Surrogate-model predictions

{"compound": "β-Ga2O3", "system": "complex of substitutional Ca on the Ga site and the W-on-Ga substitution at nearest-neighbour separation", "method": "surrogate HSE06", "remark": "shallow levels aren't counted", "ε(0/-1) referenced to the valence band edge [eV]": 3.97}
{"compound": "HfO2", "space_group": "Pca21", "system": "As at a site normally held by O adjacent to W substituting for Hf", "method": "ML-HSE06", "remark": "shallow levels aren't counted", "ε(+7/+5) above the valence band maximum [eV]": 1.31}
{"compound": "wurtzite AlN", "system": "I on N's site next to Nb on Al's site", "method": "estimated HSE06", "remark": "shallow levels aren't counted", "energy of the 0/-1 transition above the valence band top [eV]": 5.16}